Estimates, from a fitted model

Columns: ML-estimated band gap [eV]; ML-estimated high-frequency dielectric constant; ML-estimated thermal conductivity [W/(m K)]; ML-estimated bulk modulus K [gigapascals]; ML-estimated highest optical mode frequency [cm⁻¹]
Ba2NbGaO6 | 3.68 4.58 3.6 159 774
Ce5As2Se9Br3 | 1.59 6.9 0.8 43.2 238
cubic Sn2.97Pb0.03N4 [Fd-3m] | 1.67 6.6 25 166 769
NbTl3S4 | 2.19 6.7 0.45 23.5 414
Cu2InCl3 | 2.34 4.15 1.1 27.6 281
KCl0.8Br0.2 | 7.80 2.23 3.6 17.6 158
Cu1.17Ag0.83ZnSnS4 | 1.54 7.0 1.7 64 356
HgIn1.98Sb0.02Te4 | 0.99 9.8 0.9 27.5 175
Na3AuRb2Se6 | 1.65 4.95 0.48 18.5 263
Ag2CdSnO4 [I-4] | 1.58 4.64 2.5 94 621
Al0.2In0.8As0.86P0.14 | 0.98 10.5 4.8 64 379
Rb2Na2TiS4 | 2.94 3.48 1.0 19.3 438
VBiAlO6 | 2.66 4.68 2.5 101 947
YbNaK2Cl6 | 3.72 2.46 1.2 21.5 287
PdSe1.29S0.71 | 0.62 13.0 12 41.8 378
Au2PtMnO4 | 1.30 8.9 6.2 152 652
Ag11TaRb4S10 | 1.93 5.4 0.25 31.6 347
La0.735Bi0.245FeO3 | 2.06 5.7 2.8 155 679
orthorhombic La4Se3O3.9I0.1 [Amm2] | 1.88 6.8 2.2 76 470
Sr2Zn2Se13Ir2Sn3 | 1.17 7.7 0.71 43.0 258
Rb2GdInS2Te2 | 2.26 5.3 0.9 24.7 298
Mg6Se2Pt3O16 | 2.92 4.08 3.9 118 766
HgGa4As3.4Sb0.6S | 0.91 11.2 2.2 68 337
Tb4SbInS9 | 2.06 7.2 0.73 66 371
InO | 1.75 5.4 21 93 505
TlHoSe2 [R-3m] | 1.52 7.8 1.1 42.9 165
rhombohedral Na0.7Cu0.3CSNI0.04 [R3m] | 3.05 3.20 1.5 18.1 2100
AgErBaSe3 | 2.12 6.5 1.0 49.3 182
Te3GeMo | 0.40 14.8 1.9 41.4 322
Bi2CoPr4S10 | 0.94 8.0 0.76 60 349
MgGaCsS3 | 3.86 3.86 1.2 26.0 425
tetragonal Na2KPS4 [I-42m] | 3.83 3.68 1.3 24.3 564